Estimates, from a fitted model

Columns: ML-estimated band gap [eV]; ML-estimated linear thermal expansion coefficient [10⁻⁶/K]; ML-estimated Debye temperature [kelvins]
K3Sc2I9, 2.75 30 120
Zr0.4Mo0.6Br3, 2.23 24 130
LiZn0.9Cd0.1PS4, 3.27 12 300
Al1.97V0.03O3, 4.56 6.6 950
Al2EuTe4, 1.87 15 180
ZnHfN2, 2.69 7.3 410
Sr0.7Pb0.3IF, 3.74 26 170
Tb0.1B1.9O3, 6.60 13 610